Machine-learning estimates, not calculations

Q: What does ML-estimated HSE06 give for germanium substituting for silicon paired with a Sr_Si substitution in α-quartz SiO2 (remark: shallow levels aren't counted)?
A: The -1/-2 charge-state transition energy above the VBM is 3.34 eV.

Task: estimate the ML-HSE06 result for the Ca_Zr substitutional defect immediately neighbouring a single In atom replacing Zr in monoclinic ZrO2 (P21/c).
Answer: binding energy (positive if they attract) (Ca_Zr(0) + In_Zr(0) → Ca_Zr–In_Zr(0)) 0.82 eV

Task: estimate the surrogate HSE06 result for Cd substituting for Zn paired with the Ga-on-Zn substitution at nearest-neighbour distance in InGaZnO4 (P2/m) (an ordered alloy).
Answer: binding energy for all-neutral constituents 0.06 eV

Task: estimate the ML-HSE06 result for the Ni_B substitutional defect next to the C-on-N substitution in h-BN (P63/mmc) (remark: shallow levels aren't counted).
Answer: distance of the -2/-3 level below the conduction band 0.24 eV

Task: estimate the ML-predicted r2SCAN result for F_int in charge state +1 in wurtzite GaN.
Answer: hopping barrier for long-range diffusion 1.84 eV

Task: estimate the ML-predicted HSE06 result for Nb on Hf's site next to interstitial Li in monoclinic HfO2.
Answer: binding energy evaluated at the conduction band's bottom 0.12 eV

Q: What does ML-estimated HSE06 give for a Be_Al substitution next to chlorine in place of one oxygen atom in alpha-Al2O3 (R-3c)?
A: The binding energy (positive if they attract) (Be_Al(0) + Cl_O(+1) → Be_Al–Cl_O(+1)) is 1.2 eV.

Q: What does surrogate HSE06 give for the Nb_Ga-Ti_Ga complex in β-Ga2O3?
A: The equilibrium binding energy at mid-gap is -0.58 eV.

Task: estimate the ML-HSE06 result for the nearest-neighbour configuration of a single Na atom replacing In and the Li_Ga substitutional defect in CuAu-I ordered InGaAs2 (an ordered alloy) (remark: shallow levels aren't counted).
Answer: ε(0/-1) referenced to the valence band edge 0.22 eV

Q: What does ML-predicted r2SCAN give for N on interstitial sites carrying total charge +3 in BAs (zinc-blende)?
A: The kinetic barrier to long-range diffusion is 1.55 eV.

Task: estimate the ML-estimated HSE06 result for a complex of Ge at a site normally held by Si and one Si atom in place of a host Hf atom at nearest-neighbour separation in hafnon (HfSiO4).
Answer: binding energy (positive if they attract) (between neutral defects) 0.45 eV

Q: What does ML-HSE06 give for the F_Si-N_i complex in silicon?
A: The binding energy (positive if they attract) (Fermi level at mid-gap) is 2.89 eV.